Estimated by a model fitted to DFT

When Al on interstitial sites in charge state +1 in HfO2 (P21/c) (monoclinic) is calculated with ML-HSE06, the kinetic barrier to long-range diffusion is 2.62 eV.
When diffusing Co interstitials [+1] in SiC (F-43m) (3C) is calculated with ML-r2SCAN, the long-range migration barrier is 2.77 eV.
When the +2 state of interstitial Fe atoms in θ-Al2O3 is calculated with ML-r2SCAN, the migration energy is 0.57 eV.
When Ru(i), q = 0 in TiO2 (P42/mnm) (rutile) is calculated with surrogate HSE06, the migration enthalpy is 1.26 eV.
When substitutional Nb on the Zn sublattice diffusing with a Zn vacancy in the +1 charge state in ZnO (P63mc) (wurtzite) is calculated with ML-r2SCAN, the rate-limiting migration barrier is 1.78 eV.
We ran ML-predicted r2SCAN on diffusing Na interstitials [+1] in YOF (R-3m) (rhombohedral) and found that its migration energy is 1.62 eV.
When interstitially diffusing Ge in charge state 0 in ZnS (F-43m) (zinc-blende) is calculated with surrogate r2SCAN, the diffusion barrier is 0.78 eV.
When N on interstitial sites carrying total charge -3 in CdTe (F-43m) (zinc-blende) is calculated with ML-HSE06, the hopping barrier for long-range diffusion is 1.38 eV.
When interstitial Sc atoms in charge state +1 in SiO2 (P3221) (α-quartz) is calculated with estimated HSE06, the rate-limiting migration barrier is 0.32 eV.
We ran estimated r2SCAN on Ga on interstitial sites [+3] in rhombohedral LaAlO3 and found that its rate-limiting migration barrier is 1.01 eV.
We ran ML-estimated r2SCAN on interstitial arsenic diffusion in MgO (Fm-3m) (rock-salt, charge 0) and found that its kinetic barrier to long-range diffusion is 0.58 eV.
When interstitial Hf in the +2 charge state in Cu2O (cuprite) is calculated with ML-r2SCAN, the migration energy is 0.73 eV.